Rough figures, taken from calculations and perturbed at random

| Crystal | Space group | Case | Theory | Binding energy (positive = bound) for Fermi energy at the valence band edge [eV] |
|---|---|---|---|---|
| BN | F-43m | C on B's site next to Mg on B's site | approximate HSE06 | 0.45 |